Estimates, from a fitted model

For each compound: ML-estimated thermal conductivity [W/(m K)]; ML-estimated bulk modulus K [GPa]
AgAsO2 is 1.2, 40
Ti2SrKO6 is 3.7, 160
Tl5GeBi3Se9 is 0.36, 33
In5Nd3O12 is 5.8, 160
LiSrN is 3.4, 60
HfCoBi0.3Sb0.7 is 9, 140
MnAsSe3 is 3.4, 33
ErSr4B3O10 is 1.6, 80
Mg1.98Cd0.02Ni3P is 40, 130
CuMgSiO4 is 4.2, 130
Be3O5Rb4 is 1.8, 46
Ge0.92Sn0.08C is 100, 180
orthorhombic NiZrP [Pnma] is 11, 170
NbRhGe is 6.4, 210
Ba2LaTaSeO8 is 1.0, 79
MnTiS3 is 1.8, 55